ML estimates for materials that may not exist (not first-principles results)

* triclinic CsCaTe3 (cesium calcium telluride) (space group #2): ML-r2SCAN+rVV10 estimated electronic band gap 0.72 eV
* tetragonal intermetallic Nb2RuPtSn2 (space group #122): ML-DFT-r2SCAN ΔEf -0.52 eV/atom
* tetragonal Lu2ScNbO7 (lutetium scandium niobium oxide) (space group #120): ML-r2SCANh static relative permittivity 36.7
* amorphous Ge30As20Se50: ML-r2SCAN with HSE06's shift (remark: a learned potential made the glass; this method failed a lab check) estimated Tauc gap 1.24 eV
* monoclinic ScAl3N4 (scandium aluminum nitride) (space group #8), Co at the Sc position, at the chemical potential limit most favorable to the defect: ML-r2SCAN with HSE06 band edges (remark: further charges may be stable) ΔHf (EF = E_VBM + Eg/2) 1.14 eV
* AuSnBi2 (space group Pbam), (101) surface: ML-r2SCAN+rVV10 work function Φ 4.21 eV
* amorphous SiO2/HfO2 with an oxide layer of 75% Nd and 25% Y: ML-DFT-r2SCAN (remark: a learned potential made the glass; this method failed a lab check; the HfO2 is largely crystalline) ΔVT -0.545 V
* HfNi2Ga/AlN(10-10) Schottky contact: ML-r2SCAN with HSE06 band edges (remark: this method failed a lab check) barrier height ΦBn 2.64 eV
* P-6m2 MoC(10-10) on P63/mmc MoSe2(0001): ML-r2SCAN+rVV10 with HSE06 band edges (remark: this method failed a lab check) barrier height ΦBn 0.98 eV
* amorphous lanthanum silicon oxynitride (Si/(La+Si) = 0.46, N/(N+O) = 0.14): an ML model of a learned potential dens. 4.89 g/cm^3
* amorphous Sn0.17As0.15Te0.48Se0.2: ML-r2SCAN+rVV10 (remark: a learned potential made the glass) formation energy relative to the pure elements -0.03 eV/atom
* cubic nickel(II) hydride (NiH2) (space group #225): ML-DFT-r2SCAN shear modulus 59 GPa
* tetragonal intermetallic Pd3Zn5 (space group #83): ML-DFT-r2SCAN estimated electronic band gap 0.00 eV
* rhombohedral KNa3Ta2Sb2O12 (space group #160): ML-DFT-r2SCAN electron band mass 0.50 m0
* crystalline WYN2 on a HfO2 substrate, with 7 O/nm² at the interface: ML-DFT-r2SCAN (remark: a learned potential made the glass) work of separation with slabs frozen at the interface geometry 3.79 J m-2
* NiW2O6 (space group P-1): ML-r2SCAN+U estimated electronic band gap 1.10 eV
* hexagonal gallium(III) phosphide (GaP) (space group #186), N at the P position: ML-r2SCAN with HSE06 band edges (remark: further charges may be stable) (0/-1) level relative to the valence band maximum 2.06 eV
* W3Fe on a SiO2 substrate: ML-DFT-r2SCAN (remark: a learned potential made the glass) work of separation with slabs frozen at the interface geometry 1.88 J m-2
* orthorhombic Pb4Hf3TiO12 (lead hafnium titanium oxide) (space group #58), Ti-site vacancy: an ML model of the study of a defect (r2SCAN, against HSE06's band edges) (remark: further charges may be stable) ΔEf of the defect at midgap under optimal growth conditions for its formation 0.64 eV
* amorphous Sn0.06Te0.64Se0.3: ML-r2SCAN with HSE06's shift (remark: a learned potential made the glass; this method failed a lab check) estimated Tauc gap 0.55 eV
* orthorhombic YZrTa6B8 (yttrium zirconium tantalum boride) (space group #20), neutral B-site vacancy, B-rich limit: ML-DFT-r2SCAN formation energy 2.45 eV
* triclinic Ca4CrN4 (calcium chromium nitride) (space group #2), (112) face, from the bulk band edges: ML-DFT-HSE06 valence band maximum below the vacuum level 2.95 eV
* HfOs on a HfO2 substrate: ML-DFT-r2SCAN (remark: a learned potential made the glass) work of separation with slabs frozen at the interface geometry 3.76 J m-2
* trigonal Li2Fe2Os2O9 (lithium iron osmium oxide) (space group #165), (11-22) face: ML-DFT-r2SCAN valence band maximum below the vacuum level 5.25 eV
* monoclinic RbHfAl3P2Se9S3 (space group #5): ML-r2SCAN+rVV10 hole effective mass 1.96 m0
* monoclinic Pb2Ge2O7 (space group #12), O self-interstitial: an ML model of the study of a defect (r2SCAN, against HSE06's band edges) (remark: further charges may be stable) ΔEf of the defect at midgap under optimal growth conditions for its formation 1.39 eV
* tetragonal intermetallic ZrCr2Al4 (space group #139): ML-DFT-r2SCAN estimated electronic band gap 0.00 eV
* cubic titanium orthosilicate (TiSiO4) (space group #216), Nb at the Ti position: ML-r2SCAN with HSE06 band edges (remark: further charges may be stable) (+1/0) level relative to the valence band maximum 4.38 eV
* rhombohedral MgZrN2 (magnesium zirconium nitride) (space group #166): ML-DFT-r2SCAN bulk modulus 189 GPa
* Hf2InAl (space group P63/mmc): ML-DFT-r2SCAN bulk modulus 104 GPa
* ZrPtSe5 bilayer: ML-r2SCAN+rVV10 (remark: this method failed a lab check) separation work 0.342 J m-2
* tetragonal Y5HgTe4 (yttrium mercury telluride) (space group #87): ML-r2SCAN+rVV10 plasma frequency ωp 2.50 eV